A fitted model's guesses

formula & space group & method & hole effective mass in the ab plane [mₑ] \\
\hline
PtY$_7$Br$_{12}$ & R$\bar{3}$, No. 148 & ML-r2SCAN+rVV10 & 3 \\
Cu$_2$NNbO$_6$ & R3, No. 146 & ML-r2SCAN & 4 \\
Sn$_2$MnBa$_3$O$_9$ & P$\bar{3}$m1, No. 164 & ML-r2SCAN+U & 2.5 \\
ordered Mg$_{0.5}$Cd$_{0.5}$Te & I$\bar{4}$2d, No. 122 & ML-r2SCAN+rVV10 & 0.8 \\